Compound & Space group & Functional & F$_{vib}$ including zero-point energy at 200 K [meV/atom] \\
\hline
Ac$_4$Be$_3$O$_9$ & P2$_1$2$_1$2$_1$ & ML-r²SCAN & 54.1 \\
LaY$_3$O$_6$ & C2 & ML-r²SCAN & 44.8 \\
BaFe$_3$(PO$_4$)$_3$ & Imma & ML-r2SCAN+U & 76.0 \\
Ba2Cu2TiSe5 & C2/m & ML-r2SCAN+rVV10 & -8.1 \\
Co$_2$BiFeO$_6$ & Fm$\bar{3}$m & ML-r2SCAN+U & 53.8 \\
AlGa$_3$B$_2$Se$_3$S$_6$ & C2/c & ML-r2SCAN+rVV10 & 35.0 \\
Y4Ga2Ni9Pt9 & Pc & ML-r²SCAN & 0.9 \\